crystal; theory; segregation free energy at grain boundaries (ΔF_seg) [eV]
Rh with Ba in solid solution (700 K); ML-r2SCAN meta-GGA; -2.15
Cu with Li in solid solution (850 K); ML-r2SCAN meta-GGA; -0.23
Au in Ni at 700 K; ML-r2SCAN meta-GGA; -0.60
Co with Sr in solid solution (800 K); ML-r2SCAN meta-GGA; -1.98
Ni with Ge in solid solution (450 K); ML-r2SCAN meta-GGA; -0.39
Bi in Cu at 850 K; ML-r2SCAN meta-GGA; -1.01
Ge in Cu at 550 K; ML-r2SCAN meta-GGA; -0.39
Au with N in solid solution (550 K); ML-r2SCAN meta-GGA; -0.34
K in Mo at 700 K; ML-r2SCAN meta-GGA; -2.26
Ru with Br in solid solution (650 K); ML-r2SCAN meta-GGA; -1.57
Ir with Nb in solid solution (900 K); ML-r2SCAN meta-GGA; -0.31
Co with In in solid solution (850 K); ML-r2SCAN meta-GGA; -0.67
Al with Pd in solid solution (500 K); ML-r2SCAN meta-GGA; -0.38
Ti in Ni at 650 K; ML-r2SCAN meta-GGA; -0.39
Pt with Re in solid solution (750 K); ML-r2SCAN meta-GGA; 0.00
Mo with Br in solid solution (700 K); ML-r2SCAN meta-GGA; -1.73
C dissolved in Co (hcp) at 550 K; ML-r2SCAN meta-GGA; -0.56
Ru with Bi in solid solution (600 K); ML-r2SCAN meta-GGA; -1.05
Bi in Cu at 400 K; ML-r2SCAN meta-GGA; -1.05
Pd with In in solid solution (650 K); ML-r2SCAN meta-GGA; -0.10
Ag with Cl in solid solution (800 K); ML-r2SCAN meta-GGA; -0.47
Ag with Mn in solid solution (800 K); ML-r2SCAN meta-GGA; -0.01
Ir with Tl in solid solution (700 K); ML-r2SCAN meta-GGA; -1.13
Ag with O in solid solution (400 K); ML-r2SCAN meta-GGA; -0.42
Rh with Y in solid solution (550 K); ML-r2SCAN meta-GGA; -1.21
Ru with B in solid solution (850 K); ML-r2SCAN meta-GGA; -1.59
Cu with Fe in solid solution (600 K); ML-r2SCAN meta-GGA; -0.15
Ir with Ca in solid solution (900 K); ML-r2SCAN meta-GGA; -1.46
Rh with S in solid solution (500 K); ML-r2SCAN meta-GGA; -1.59
Ni with Rh in solid solution (450 K); ML-r2SCAN meta-GGA; -0.26
Ni with H in solid solution (900 K); ML-r2SCAN meta-GGA; -0.26
Ti with Na in solid solution (500 K); ML-r2SCAN meta-GGA; -0.28